Estimated by a model fitted to DFT

Si, interstitial chromium paired with interstitial copper | ML-predicted HSE | pairing energy (positive if bound) for Crᵢ⁺¹ + Cuᵢ⁰ ⇌ (Crᵢ-Cuᵢ)⁺¹: 0.58 eV
2H-WS2 (P63/mmc), N on S's site next to interstitial Cr | ML-HSE | pairing energy (positive if bound) for neutral pair from neutral constituents: 1.72 eV
cubic ZnS, arsenic dopant on a sulfur site paired with an oxygen dopant on a sulfur site | estimated HSE | pairing energy (positive if bound) for Fermi energy at the conduction band edge: 0.17 eV
rhombohedral LaAlO₃, titanium dopant on a lanthanum site paired with an oxygen vacancy | surrogate HSE | pairing energy (positive if bound) for Ti(La)⁻¹ + V(O)⁰ ⇌ (Ti(La)-V(O))⁻¹: 0.36 eV
α-quartz SiO₂ (P3₂21, no. 154), phosphorus dopant on a silicon site paired with interstitial potassium | ML-predicted HSE | pairing energy (positive if bound) for Fermi energy at the valence band edge: -1.16 eV
rutile GeO2 (P42/mnm), C on O's site next to Cl on O's site | estimated HSE | pairing energy (positive if bound) for neutral pair from neutral constituents: 2.21 eV
cassiterite (SnO₂), beryllium dopant on a tin site paired with an yttrium dopant on a tin site | ML-HSE | pairing energy (positive if bound) for Be(Sn)⁰ + Y(Sn)⁻¹ ⇌ (Be(Sn)-Y(Sn))⁻¹: 1.11 eV
monoclinic ZrO₂, aluminum dopant on a zirconium site paired with interstitial chlorine | estimated HSE | pairing energy (positive if bound) for Fermi level at the host's own trapped hole's level: 1.29 eV